Rough figures, taken from calculations and perturbed at random.

Approximate DFT (r2SCAN) | Sb replacing As at the interface between Al0.25Ga0.75As and the GaAs(001) substrate (0.78·10¹⁴ at./cm²) | impurity segregation energy (interface minus bulk GaAs) | about -0.03 eV
The approximate DFT (r2SCAN) result for the interfacial segregation energy (Si bulk reference) of indium occupying Ge or Si lattice sites at the interface of germanium on (001)-oriented silicon (1.69·10¹⁴ at./cm²) is about -0.55 eV.
Going by approximate DFT (r2SCAN), the impurity segregation energy (interface minus bulk Si0.25Ge0.75) for P in place of Ge or Si at the interface of Ge on Si0.25Ge0.75(001) (1.59×10¹⁴ per cm²) (remark: the alloy is an ordered stand-in) should be 0.01 eV.
As for Ga- or In-site Be at the In0.25Ga0.75As-on-GaAs(001) interface (1.56·10¹⁴ at./cm²), the impurity segregation energy (interface minus bulk GaAs) with approximate DFT (r2SCAN) comes out at -0.07 eV.
With the approximate DFT (r2SCAN) functional, the interfacial segregation energy (Si bulk reference) for Be in place of Ge or Si at the interface of Si0.5Ge0.5 on Si(110) (1.19×10¹⁴ per cm²) (remark: the alloy is an ordered stand-in) works out to -0.53 eV.
Question: For Tl_Ge or Tl_Si at the Si0.75Ge0.25/Si(110) interface (1.19·10¹⁴ at./cm²) (remark: the alloy is an ordered stand-in), what is the impurity segregation energy (interface minus bulk Si0.75Ge0.25) in approximate DFT (r2SCAN)? Answer: about 0.06 eV.
When S replacing As at the interface between Al0.5Ga0.5As and the GaAs(001) substrate (1.56·10¹⁴ at./cm²) is treated with approximate hybrid DFT (HSE06), the impurity segregation energy (interface minus bulk Al0.5Ga0.5As) is 0.08 eV.
With exchange and correlation described by approximate DFT (r2SCAN), the impurity segregation energy (interface minus bulk GaAs) for Ga- or In-site Ge at the In0.5Ga0.5P-on-GaAs(001) interface (0.78·10¹⁴ at./cm²) is 0.0 eV.
The approximate DFT (r2SCAN) prediction for the impurity segregation energy (interface minus bulk In0.5Al0.5P) of interstitial F at the In0.5Al0.5P/In0.5Ga0.5P(001) interface (0.78·10¹⁴ at./cm²) is -0.03 eV.
